Machine-learning estimates, not calculations

{"compound": "3C-SiC", "system": "complex of a S-on-C substitution and a vanadium-on-C substitution", "method": "ML-predicted HSE06", "binding energy (positive if they attract) (S_C(+2) + vanadium_C(0) → S_C–vanadium_C(+2)) [eV]": 0.16}
{"compound": "m-HfO₂", "system": "Liᵢ–Nᵢ complex", "method": "estimated HSE06", "binding energy (positive if they attract) (between neutral defects) [eV]": 3.49}